Estimates, from a fitted model

ML-estimated melting temperature [K]
K<sub>1.9</sub>Na<sub>0.1</sub>SeBr<sub>6</sub>: 810
BiS: 959
Rb<sub>3</sub>SbBr<sub>6</sub>: 725
Ba<sub>0.9</sub>Sr<sub>0.1</sub>F<sub>2</sub>: 1507
AlBiI6: 606
TiNaF<sub>5</sub>: 751
Pd<sub>2</sub>Cu<sub>33</sub>In<sub>3</sub>Yb<sub>3</sub>: 1225
Ga2PtF8: 883
WCu<sub>9</sub>Ag<sub>3</sub>Mg: 1174
Pt<sub>4</sub>Ca<sub>2</sub>Cd<sub>4</sub>Mg<sub>8</sub>B: 1209
SrAl<sub>2</sub>C<sub>2</sub>: 2030
ZrEu2: 1130
Sn<sub>2</sub>RbCl<sub>5</sub>: 574
Gd<sub>0.96</sub>Eu<sub>0.04</sub>S<sub>1.007</sub>O<sub>0.015</sub>: 2511
Tl<sub>2</sub>Au<sub>5</sub>: 876
InCa<sub>3</sub>P<sub>7</sub>O<sub>22</sub>: 1370
Li<sub>5</sub>RbO<sub>3</sub> (No. 51): 1217
Fe<sub>2</sub>S<sub>3</sub>: 1193
Fe<sub>2</sub>Sr<sub>3</sub>F<sub>12</sub>: 1114
Cu5Ge3: 920
PbBa<sub>5</sub>Ge<sub>5</sub>: 1220
RhBiSe: 1427
SOF<sub>2</sub>: 164
SnBa<sub>2</sub>: 1337